In place of calculations or measurements, all entries below give a machine-learned model's estimate of what the named method would yield. Some random noise has been added.

ML-HSE06 | Sb occupying one Al site paired with P on the As sublattice at nearest-neighbour distance in zinc-blende AlAs | binding energy (separated minus paired, all defects neutral) | 0.4 eV
The ML-HSE06 functional places the neutral binding energy (referenced to the two isolated neutral defects, positive if pairing is favoured) for zinc-blende InP containing substitutional Ge on the In site and Pt at an interstitial site as nearest neighbours at 0.49 eV.
[ML-HSE06] The pair binding strength (energy by which the neutral pair lies below its separate neutral constituents) for the nearest-neighbour configuration of a single Ta atom replacing Si and substitutional Re on the Si site in HfSiO4 is 4.22 eV.
The ML-r2SCAN+rVV10 functional places the relaxed separation work for the Sr(001)-on-Ti-ended Mn5Si3-type Ti5Si3(0001) interface carrying 2.1 H atoms per square nanometre (remark: this method has passed no lab check, and failed one on pairs that react) at about 1.5 J/m2.
The predicted complex binding energy (sum of the two neutral formation energies minus that of the neutral pair) for the Ag-on-Ge substitution directly beside Au substituting for Ge in Ge (Fd-3m), using ML-HSE06, is 0.6 eV.
The predicted pair binding energy (neutral charge states, negative if unbound) for the first-neighbour pair formed by the H_Ge substitutional defect and Zr at an interstitial site in SiGe (F-43m), using ML-HSE06, is 2.9 eV.
Going by ML-r2SCAN, the segregation energy (final minus initial energy as the dopant leaves the semiconductor interior for the best interface site) for C substituting for Si at the interface between Nb3Ga2 and Si(110) (remark: an idealized interface) should be -0.46 eV.
Using ML-r2SCAN, we find that the work of adhesion (energy per area to part the interface into relaxed surfaces, leaving the impurity where the energy is lower) for the Al(111)/Zr-ended aluminium diboride-type ZrB2(0001) junction incorporating Al at 0.33 monolayer coverage (remark: not checked against measurements) is about 2.5 J/m².
When β-Si3N4 with the Cd-on-Si substitution sitting right next to a vacant Si site (remark: all defects neutral) is treated with ML-HSE06, the pairwise binding energy is 4.32 eV.
The entry for a single Bi atom replacing Si in the interfacial region of Tm/SiGe(110) (remark: an idealized interface) records the ML-r2SCAN best-site segregation energy (interface minus semiconductor interior) as -1.72 eV.
ML-r2SCAN best-site segregation energy (interface minus semiconductor interior) for interstitial Ag at an interface site in the HfMo2 (relaxed from COD 1522747)/Si(001) stack (remark: an idealized interface): -2.3 eV.
In ML-r2SCAN+rVV10, the relaxed work of separation (cost per unit area of detaching the film, with the impurity on the more favourable face) associated with the Rh(001)/rutile-type IrO2(100) stack with 1.1e15 Al atoms per square centimetre between the layers (remark: this method has passed no lab check, and failed one on pairs that react) is 4.0 J/m2.
